Estimates, from a fitted model

ML-estimated Debye characteristic temperature [K]:
ZrAs$_{1.5642}$Sb$_{0.0158}$Se$_{0.39}$ = 355
PrBSi = 511
PrPt$_{3}$As (praseodymium platinum arsenide) = 216
MgSiB$_{2}$ = 773
GeS$_{0.56}$Se$_{0.44}$ = 242
Lu-Al-Ni compound LuAlNi$_{2}$ = 311
Cu0.94Fe0.06 (Fm-3m) = 338
SrMg$_{0.9}$Ga$_{0.1}$Ge (strontium magnesium gallium germanide) = 313
Ce0.6Ta0.4SiIr = 280
Hf0.23Ta0.77 = 212
CCo$_{2}$Mo$_{2}$Sc = 399
Rb4Sr3Zn6Se8O11 = 237
VBrSi = 278
Zr-Ti-Zn compound Zr$_{0.72}$Ti$_{0.28}$Zn$_{2}$ = 336
GeSb$_{4}$S$_{7}$ = 229
TaSe$_{1.63}$S$_{0.37}$ = 200
Y$_{2}$OsGe$_{3}$ (yttrium osmium germanide) = 308
BeSiP$_{2}$ = 657
Sr-Ni compound SrNi$_{5}$ = 362
In-Pt-Al compound InPtAl = 245
RbZn$_{2}$P$_{2}$ (rubidium zinc phosphide) = 287
Pr$_{4}$Co$_{2}$In$_{0.985}$Ge$_{3.92}$Sn$_{0.08}$ = 273
BaSb$_{0.85}$Ge$_{0.15}$Pt = 189
Nd-Rh-Pb compound NdRhPb$_{4}$ = 161